Neural-network predictions for materials that may not exist:

compound, functional, work of adhesion W_adh for rigid separation [J m⁻²]
Pb(111) contact to single-layer MoTe2, ML-r²SCAN+rVV10, 0.43
Mo(110) contact to single-layer PtTe2, ML-r²SCAN+rVV10, 1.95